# Values estimated by a neural network for known or invented materials (not first-principles results)

At the ML-PBEsol level, the (10-1) surface of Sc2Si (P2/c) shows a surface formation energy of 1.5 J/m2.

According to ML-r2SCAN, the (100) surface of Y8Zn2S (C2/m) has a surface formation energy of 1.0 J/m2.

At the ML-r2SCAN level, a (201)-oriented surface of hafnium arsenide (Hf<sub>3</sub>As) (P4<sub>2</sub>/n, #86) shows a surface formation energy of 1.9 J/m2.

At the ML-r2SCAN+rVV10 level, a (10-1)-oriented surface of MgGeF<sub>6</sub>·6H<sub>2</sub>O (P2<sub>1</sub>/c, #14) shows a surface formation energy of 0.4 J/m2.

According to ML-r2SCAN, a (111)-oriented surface of La-Rh-Zn compound LaRhZn<sub>2</sub> (Cmcm, #63) has a surface formation energy of 1.1 J/m2.

According to ML-RPBE, a (010)-oriented surface of zirconium niobium arsenide (ZrNb<sub>2</sub>As) (Cmcm, #63) has a surface formation energy of 1.6 J/m2.

At the ML-r2SCAN+U level, a (100)-oriented surface of lithium nickel phosphate (P4<sub>1</sub>22, #91) shows a surface formation energy of 1.2 J/m2.

At the ML-r2SCAN+rVV10 level, a (001)-oriented surface of GeOs<sub>2</sub>SiS<sub>4</sub> (P1, #1) shows a surface formation energy of 1.3 J/m2.

At the ML-r2SCAN+rVV10 level, a (001)-oriented surface of bismuth copper magnesium sulfide (BiCuMgS<sub>3</sub>) (P2<sub>1</sub>/m, #11) shows a surface formation energy of 0.4 J/m2.

At the ML-r2SCAN level, a (100)-oriented surface of Zn<sub>2</sub>(AgH<sub>2</sub>)F<sub>3</sub> (Pmn2<sub>1</sub>, #31) shows a surface formation energy of 0.4 J/m2.

According to ML-r2SCAN, the (011) surface of Ra4Sc7ZrO16 (Pmc21) has a surface formation energy of 1.0 J/m2.

At the ML-r2SCAN+rVV10 level, a (231)-oriented surface of SiTe<sub>4</sub>S<sub>4</sub>F<sub>20</sub> (I-4, #82) shows a surface formation energy of 0.2 J/m2.

According to ML-r2SCAN+rVV10, a (10-110)-oriented surface of CaSb<sub>2</sub>Te<sub>4</sub> (R-3m, #166) has a surface formation energy of 0.4 J/m2.

According to ML-r2SCAN, a (210)-oriented surface of sodium cyanate (Pnma, #62) has a surface formation energy of 0.2 J/m2.

According to ML-r2SCAN, a (1-10)-oriented surface of BaSi<sub>7</sub>P<sub>10</sub> (P1, #1) has a surface formation energy of 0.8 J/m2.

According to ML-r2SCAN, a (011)-oriented surface of CuAl<sub>2</sub>(P<sub>2</sub>O<sub>7</sub>)<sub>2</sub> (P2<sub>1</sub>/c, #14) has a surface formation energy of 0.9 J/m2.